Estimated by a model fitted to DFT

Formula; Functional; Remark; Work of interfacial separation [J/m²]
tetragonal ZrS(001)/tetragonal Cu2ZnGeS4(110); surrogate r2SCAN+rVV10; this method failed a lab check: work of separation; 0.6
hexagonal MnTe(10-12)/orthorhombic BaBr2(001); surrogate r2SCAN+rVV10; -; 0.5